| Compound | Symmetry | Theory | Result |
|---|---|---|---|
| tin carbide(112̄0) slab | P3m1 | an ML model of the study of adsorption in HSE06 (starting from r2SCAN's structures) | DFT-HSE06 adsorption energy of atomic hydrogen -1.15 eV |
| CdGa₂GeN₄(1 1 0) slab | Pmn2₁ | an ML model of the study of adsorption in HSE06 (starting from r2SCAN's structures) | DFT-HSE06 adsorption energy of atomic sulfur -0.11 eV |